Surrogate-model predictions

B1 MgO, single Mn atom replacing Mg paired with a vacant O site at nearest-neighbour distance by ML-predicted HSE06 => equilibrium binding energy at the conduction band's bottom 0.76 eV
cubic Y2O3, Al_Y-P_O complex by ML-estimated HSE06 => stabilization energy of the pair in Al_Y(0) + P_O(0) → Al_Y–P_O(0) 1.26 eV
hexagonal GaN, substitutional P on the Ga site immediately neighbouring W substituting for Ga by ML-HSE06 => binding energy (positive if they attract) (P_Ga(+2) + W_Ga(+2) → P_Ga–W_Ga(+4)) -1.54 eV
θ-Al2O3, Zn substituting for Al with P at a site normally held by O as its nearest neighbour by surrogate HSE06 => association energy for P_O(+3) + Zn_Al(0) → P_O–Zn_Al(+3) 3.01 eV